{"compound": "SrTa2MnCd2Cl2O12", "space_group": "No. 15", "method": "ML-r2SCAN+U shifted to the HSE06 gap", "birefringence at 589 nm": 0.13}